These calculated values have been blurred a little, so none is exact

At the approximate HSE06 level, F migration by the interstitial mechanism in La2O3 [P-3m1] (hexagonal, charge -1) shows a ΔE_m for migration in the (0 0 1) plane of 0.58 eV.
According to approximate HSE06, the carbon-titanium pair (C_O–Ti_Hf) in HfO2 [Pca21] has a (-4/-3) level relative to the valence band maximum of 5.55 eV.
According to approximate HSE06, the aluminum-antimony pair (Al_Si–Sb_Si) in Si has an association energy for Fermi energy at mid-gap (positive = bound) of 0.74 eV.
At the approximate HSE06 level, the magnesium-tungsten pair (Mg_Hf–W_Hf) in ordered Hf0.5Zr0.5O2 [Pc] (alloy in an ordered configuration) shows an association energy for Mg_Hf^{-2} + W_Hf^{+2} ⇌ (Mg_Hf–W_Hf)^{0} (positive = bound) of 0.67 eV.
At the approximate HSE06 level, the lanthanum-zirconium pair (La_Al–Zr_Al) in corundum (Al2O3) shows an association energy for La_Al^{0} + Zr_Al^{+1} ⇌ (La_Al–Zr_Al)^{+1} (positive = bound) of 0.54 eV.
At the approximate HSE06 level, the iron-indium pair (Fe_Ga–In_Ga) in β-Ga2O3 shows a (0/+1) level relative to the valence band maximum of 0.79 eV.
According to approximate HSE06, the boron-manganese pair (B_Ga–Mn_Ga) in GaN has an association energy for Fermi energy at mid-gap (positive = bound) of 0.19 eV.
According to approximate HSE06, the vacancy-hydrogen pair (V_Ca–H_i) in α-CaF2 (remark: v_Ca–H_i(-3) may not be converged) has a (-3/-1) level relative to the valence band maximum of 7.79 eV.
According to approximate HSE06, the tin-vacancy pair (Sn_In–V_In) in ZnGaInO4 [P2/m] (alloy in an ordered configuration) (remark: the host may rearrange around Sn_In–v_In(+1)) has a (-1/+1) level's depth below the conduction band minimum of 1.75 eV.
At the approximate HSE06 level, the nitrogen-lithium pair (N_As–Li_i) in GaAs (remark: the host may rearrange around N_As–Li_i(-1)) shows an association energy for Fermi energy at the conduction band edge (positive = bound) of -0.02 eV.
At the approximate HSE06 level, the fluorine-sodium pair (F_O–Na_Sn) in alpha-SnO [P4/nmm] shows an association energy for F_O^{+1} + Na_Sn^{-1} ⇌ (F_O–Na_Sn)^{0} (positive = bound) of 0.48 eV.
According to approximate r2SCAN, chromium hopping between interstitial positions in α-quartz GeO2 (charge state +3, unpaired electrons: 3) has a migration energy (E_m) parallel to [0 0 1] of 0.27 eV.